Properties predicted by machine learning for known or invented materials (not simulated directly).

When rhombohedral KNdS$_2$(10-14)/cubic Ge(100) is calculated with ML-r²SCAN+rVV10 with HSE06 band edges (remark: 4f levels left out), the hole barrier from KNdS$_2$ into Ge is -2.4 eV.
When scheelite-type ZrGeO$_4$(001)/orthorhombic In$_4$Se$_3$(100) is calculated with ML-r²SCAN+rVV10 with HSE06 band edges, the hole barrier from ZrGeO$_4$ into In$_4$Se$_3$ is -3.8 eV.
We ran ML-r²SCAN+rVV10 with HSE06 band edges on orthorhombic SiS$_2$(100)/hexagonal InN(10-10) and found that its hole barrier from SiS$_2$ into InN is -1.5 eV.
We ran ML-r²SCAN+rVV10 with HSE06 band edges on trigonal SrMg$_2$As$_2$(10-11)/tetragonal SnO$_2$(100) and found that its hole barrier from SrMg$_2$As$_2$ into SnO$_2$ is 3.3 eV.
When P-3m1 PtS2(0001) on Cmcm NaAlF4(010) is calculated with ML-r²SCAN+rVV10 with HSE06 band edges, the hole barrier from PtS$_2$ into NaAlF$_4$ is 3.8 eV.
When tetragonal SnF$_4$(001)/tetragonal AgAlSe$_2$(101) is calculated with ML-r²SCAN+rVV10 with HSE06 band edges, the hole barrier from SnF$_4$ into AgAlSe$_2$ is -5.0 eV.
When rhombohedral TlErS$_2$(0001)/rhombohedral PrAlO$_3$(10-14) is calculated with ML-r²SCAN+rVV10 with HSE06 band edges (remark: 4f levels left out), the hole barrier from TlErS$_2$ into PrAlO$_3$ is 3.3 eV.
When trigonal Li$_2$ZrF$_6$(10-11)/cubic Na$_2$S(110) is calculated with ML-r²SCAN+rVV10 with HSE06 band edges, the hole barrier from Li$_2$ZrF$_6$ into Na$_2$S is -5.3 eV.
We ran ML-r²SCAN+rVV10 with HSE06 band edges on P3121 BiPO4(0001) on Pmc21 AlInN2(100) [wurtzite (11-20)] and found that its hole barrier from BiPO$_4$ into AlInN$_2$ is -1.5 eV.
We ran ML-r²SCAN+rVV10 with HSE06 band edges on Pnma MoO3(100) on Pmn21 Ag3PS4(100) and found that its hole barrier from MoO$_3$ into Ag$_3$PS$_4$ is -2.5 eV.
When Pbca ZnAs(001) on Pbcm TlF(100) is calculated with ML-r²SCAN+rVV10 with HSE06 band edges, the hole barrier from ZnAs into TlF is 1.8 eV.
We ran ML-r²SCAN+rVV10 with HSE06 band edges on cubic CaSe(100)/cubic Ge(111) and found that its hole barrier from CaSe into Ge is -2.0 eV.